Estimates, from a fitted model

For each compound: ML-estimated unit-cell parameter a [Å]; ML-estimated volume per atom [Å³ per atom]; ML-estimated bulk modulus [GPa]; ML-estimated highest phonon frequency [cm^-1]
Na9SbS6 [I4/m]: 10.11 22.8 27.1 320
Tm₀.₉Dy₀.₁Ni₂B₂C [No. 139]: 3.523 10.72 193 1100
NaGeH₃O₄ [No. 88]: 10.69 10.65 35.5 2500
PdFe₀.₄Co₀.₆ [No. 225]: 3.570 13.40 178 240
Pr₃Mg₂V₃O₁₄ [No. 166]: 7.41 13.02 104 890
AlNi₃Te [No. 194]: 4.237 14.93 75 360
BaAs₂Ge₂O [No. 123]: 5.776 23.7 43.0 550
Li₀.₀₉Na₀.₆₆Ba₀.₂₅Nb₀.₇₈Ti₀.₂₂O₃ [No. 221]: 4.336 12.64 117 880
DyInLi [No. 189]: 7.53 23.5 53 290
AsMgSe₃ [No. 148]: 6.51 24.5 32.0 340
Sr₃NiSb₂O₉ [No. 164]: 5.316 12.73 139 780
MnCrF₆ [No. 148]: 5.170 12.21 23.9 600
Er₂NiTe₄ [No. 227]: 9.91 27.9 49.5 190
Ba2Ni0.7Li0.3AlGe2 [P4/nmm]: 6.93 26.5 43.5 400
InPt₇ [No. 139]: 6.90 15.42 251 200
DyZnAsS [No. 166]: 4.085 22.1 70 290